# Properties predicted by machine learning for real and hypothetical materials

ML-DFT (r2SCAN) run on a-SiO2–Al2O3–P2O5 (65.8 mol% SiO2, 26.2 mol% Al2O3, 8.1 mol% P2O5) (remark: a learned potential made the glass) finished: static k value = 4.82
ML-DFT (r2SCAN) run on Bi2S3 [C2/m] finished: average linear thermal expansion coefficient at 300 K = 15.8 10⁻⁶/K